Machine-learning estimates, not calculations

estimated HSE gives a defect pair of a vacancy on the O sublattice and a Te dopant on an O site (VO–TeO) in monoclinic HfO2 (P2_1/c, No. 14) (remark: shallow levels aren't counted) a (6+/8+) level relative to the valence band maximum of 0.45 eV.